A fitted model's guesses:

Q: What does ML-r²SCAN give for the (013) surface of Ti6SN2 [Pnnm]?
A: The E$_{surf}$ is 2.25 J/m2.

Task: estimate the ML-r²SCAN result for ErNi2Si2 [No. 139] (remark: 4f levels left out).
Answer: predicted bandgap 0.00 eV

Task: estimate the ML-HSE06 result for K3Ce2AcS6 [C2/m].
Answer: predicted bandgap 3.24 eV

Task: estimate the ML-HSE06 result for Ag$_2$BeGeSe$_4$ [Pmn2$_1$].
Answer: predicted bandgap 1.21 eV

Task: estimate the ML-PBEsol result for La$_5$Mn$_2$Si$_8$ [P6$_3$mc].
Answer: bulk modulus 92 GPa

Task: estimate the ML-r2SCAN+rVV10 result for BaY$_2$Te$_4$ [I$\bar{4}$2d].
Answer: effective mass (holes) 0.62 m_e

Q: What does ML-DD-RSH-CAM give for interstitial Tl in TlNbO4 [I41/a] (remark: further charges may be stable)?
A: The trap level E$_t$ − E$_v$ (+/0) is 3.64 eV.

Task: estimate the ML model of a dielectric-dependent hybrid + spin-orbit coupling result for the interface of PbZr$_{0.5}$Hf$_{0.5}$O$_3$ with CaSnO$_3$ on a (001) SrZr$_{0.25}$Hf$_{0.75}$O$_3$ substrate (remark: this method failed a lab check).
Answer: conduction band offset ΔE$_c$ (positive if lower in PbZr$_{0.5}$Hf$_{0.5}$O$_3$) -0.46 eV

Q: What does ML-r2SCAN0 give for KCa$_{23}$Zr$_3$SbO$_{32}$ [Amm2]?
A: The formation energy is -3.19 eV per atom.

Task: estimate the ML-r2SCAN with HSE06 band edges result for the interface between YGe and AlGaSb$_2$(001) (remark: this method failed a lab check).
Answer: n-SBH 0.27 eV

Task: estimate the ML-r²SCAN result for Hf$_6$AlTe$_2$HS$_{12}$ [Cmc2$_1$].
Answer: static dielectric constant 14.8

Q: What does ML-r²SCAN give for NaSr$_2$Pd [C2/m]?
A: The modulus of elasticity in shear is 8.0 GPa.

Task: estimate the ML-DD-RSH-CAM result for Rh replacing Al in Al$_5$As$_3$S$_3$ [Pmm2] (remark: further charges may be stable).
Answer: trap level E$_t$ − E$_v$ (0/−) 1.41 eV

Task: estimate the ML-HSE06 + spin-orbit coupling result for the interface of AlAs$_{0.25}$Sb$_{0.75}$ with In$_{0.5}$Al$_{0.5}$As$_{0.5}$Sb$_{0.5}$ on a (001) InP substrate (remark: this method failed a lab check).
Answer: conduction band offset ΔE$_c$ (positive if lower in AlAs$_{0.25}$Sb$_{0.75}$) -0.11 eV

Q: What does ML-r²SCAN give for a (100)-oriented surface of FePt$_4$Cu$_3$ [P4/mmm]?
A: The work function φ is 4.77 eV.

Task: estimate the ML-HSE06 result for Ni on Zn's site in Zn2SnO4 [Cmmm] (remark: further charges may be stable).
Answer: trap level E$_t$ − E$_v$ (0/−) 2.79 eV

Q: What does ML-r²SCAN give for Sm2Rh2In [Fdd2]?
A: The plasma frequency ω$_p$ is 2.25 eV.

Task: estimate the ML-r2SCAN+rVV10 with HSE06 band edges result for YSi$_2$(001) (I4$_1$/amd) on top of KH(100) (Fm$\bar{3}$m), coincidence cell 2 (remark: this method failed a lab check).
Answer: n-SBH 1.97 eV

Task: estimate the ML-r²SCAN result for MgTa2O6 [Pbcn].
Answer: average linear thermal expansion coefficient at 300 K 5.7 ×10⁻⁶ K⁻¹

Task: estimate the ML-r²SCAN result for the (001) surface of Ti2CdN [C2/m].
Answer: meta-GGA (r2SCAN) adsorption energy for *H -0.06 eV

Q: What does ML-r²SCAN give for a (010)-oriented surface of La$_3$Pd$_8$Ga$_3$ [C2/m]?
A: The work function φ is 3.69 eV.

Task: estimate the ML-r²SCAN result for a (111)-oriented surface of Be$_2$MgF$_2$ [P4/mbm].
Answer: E$_{surf}$ 0.49 J/m2

Task: estimate the ML-r²SCAN result for a (110)-oriented surface of PrPS$_4$ [I4$_1$/acd] (remark: 4f levels left out).
Answer: ionization potential 6.35 eV

Q: What does an ML model of the study of a defect (r2SCAN, against HSE06's band edges) give for interstitial H in RhBO3 [R-3c] (remark: further charges may be stable)?
A: The ΔE$_f$ of the defect at midgap under optimal growth conditions for its formation is 1.73 eV.